Surrogate-model predictions

We ran estimated r2SCAN+rVV10 on Sr2Ru3O10(10-1)/CaF2(110) (remark: this method failed a lab check: work of separation) and found that its ideal work of separation is 1 J/m2.
We ran estimated r2SCAN+rVV10 on FePd(001)/ScPt3(100) and found that its ideal work of separation is 4.9 J/m2.